Hg(NH2)Cl (mercury amide chloride) [Pmma, no. 51], temperature: 300 K by ML-r²SCAN+rVV10 → thermal-conductivity-weighted median phonon lifetime 5 ps
Ba2GdSbO6 [P2_1/c, no. 14], temperature: 300 K by ML-DFT (r2SCAN) → thermal-conductivity-weighted median phonon lifetime 3.9 ps